A fitted model's guesses for known or invented materials (not first-principles results).

Q: What does ML-r2SCAN+rVV10 give for TcBa₂BrCl₅ [I4mm]?
A: The predicted least direct gap is 1.9 eV.

Task: estimate the ML-hybrid DFT (HSE06) result for NO₂GaF₄ [P2₁/c].
Answer: predicted least direct gap 5.7 eV

Q: What does ML-DFT (r2SCAN) give for TeGeF₆ [P3̄1c]?
A: The predicted least direct gap is 3.5 eV.

Q: What does ML-r2SCANh give for Sn2Te2Se3S3 [P4/m]?
A: The predicted least direct gap is 1.4 eV.

Q: What does ML-hybrid DFT (HSE06) give for ScBaTe₂Cl [P4/mmm]?
A: The predicted least direct gap is 1.3 eV.

Q: What does ML-hybrid DFT (HSE06) give for In₃Zn₅Tl₂Al₅Te₂₀ [P2/m]?
A: The predicted least direct gap is 1.1 eV.

Task: estimate the ML-hybrid DFT (HSE06) result for GaSmSiO₅ [Aem2] (remark: 4f levels left out).
Answer: predicted least direct gap 5.8 eV

Q: What does ML-HSE06+D3 give for GeICl [Pnma]?
A: The predicted least direct gap is 3.1 eV.

Task: estimate the ML-DFT (r2SCAN) result for WAc₃O₆ [I4/mmm].
Answer: predicted least direct gap 0.8 eV

Q: What does ML-hybrid DFT (HSE06) give for SrTe4W3Se4 [Pnma]?
A: The predicted least direct gap is 1.3 eV.

Task: estimate the ML-GW (G0W0 from r2SCAN) result for In₃Rb₆As₅ [Cmce].
Answer: predicted least direct gap 1.5 eV

Q: What does ML-r2SCAN+rVV10 give for C12H16CdN2O8 [C2/m]?
A: The predicted least direct gap is 3.6 eV.

Q: What does ML-hybrid DFT (HSE06) give for CoK₉Si₆O₁₈ [R3̄]?
A: The predicted least direct gap is 4.2 eV.

Task: estimate the ML-r2SCAN+rVV10 result for Tl3In2AtBr4 [C2/m].
Answer: predicted least direct gap 1.5 eV

Q: What does ML-r2SCAN+rVV10 give for C₁₅H₁₁PO₂ [P1̄]?
A: The predicted least direct gap is 3.5 eV.

Q: What does ML-DFT (r2SCAN) give for Ba₅Cu₂O₉ [P1̄]?
A: The predicted least direct gap is 0.7 eV.

Q: What does ML-hybrid DFT (HSE06) give for IrBi₆O₁₂ [R3̄]?
A: The predicted least direct gap is 1.4 eV.

Task: estimate the ML-hybrid DFT (HSE06) result for Si₆Sn₅Ge₅O₃₂ [P4/mmm].
Answer: predicted least direct gap 4.1 eV

Task: estimate the ML-hybrid DFT (HSE06) result for FeGe₃Bi₂P₆O₂₄ [P1].
Answer: predicted least direct gap 2.9 eV

Q: What does ML-DFT (r2SCAN) give for In3PS4 [P-42m]?
A: The predicted least direct gap is 1.2 eV.

Q: What does ML-hybrid DFT (HSE06) give for SnZr₂S₅ [Pmna]?
A: The predicted least direct gap is 1.4 eV.

Q: What does ML-hybrid DFT (HSE06) give for AlLa₃O₆ [R3]?
A: The predicted least direct gap is 5.5 eV.

Task: estimate the ML-hybrid DFT (HSE06) result for Ca2Cr2O7 [C2/c].
Answer: predicted least direct gap 2.1 eV

Q: What does ML-DFT (r2SCAN) give for C13H14O2 [P21]?
A: The predicted least direct gap is 3.6 eV.